compound	space group	case	method	remark	result
Np2O2BrF	P4mm	-	ML-r²SCAN	-	me* 2.53 m₀
Sm3Rh2Ge3(010) surface	Cmcm, orthorhombic	-	ML-BEEF-vdW, on RPBE's structures	-	H adsorption energy (BEEF-vdW) -0.32 eV
TaCrB4	P6/mmm, hexagonal	-	ML-r²SCAN	-	enthalpy of formation -0.54 eV atom⁻¹
C9H4F3IO	P-1, triclinic	-	ML-r2SCAN+rVV10	-	predicted bandgap energy 2.96 eV
Im-3m V(110) on F-43m LiZnN(100)	-	-	ML-r2SCAN+rVV10 with HSE06 band edges	this method failed a lab check	n-SBH 0.35 eV
amorphous Al60Ti40 oxide	-	-	an ML model of a learned potential	-	density 3.61 g/cm3
dititanium nitride on AlGaAs2(110)	-	-	ML-r2SCAN with HSE06 band edges	this method failed a lab check	n-SBH 0.78 eV
KGe6Nb24P24	I4/mmm, tetragonal	-	ML-r2SCAN+rVV10	-	predicted bandgap energy 0.00 eV
MgZnSn2As4	I-4, tetragonal	interstitial Cu	ML-HSE	further charges may be stable	ε(+/0) − Ev 0.95 eV
MgCrVO4	Imma, orthorhombic	-	ML-HSE06, on the structure from r2SCAN+U	-	clamped-ion dielectric permittivity ε(∞) 4.10
Ag2HgGeS4	I-42m, tetragonal	-	ML-r²SCAN	-	αV/3 at 300 K 6.4 ×10⁻⁶ K⁻¹
Zr2YO2(01-11) surface	P-3m1, trigonal	-	ML-r²SCAN	-	work function Φ 2.98 eV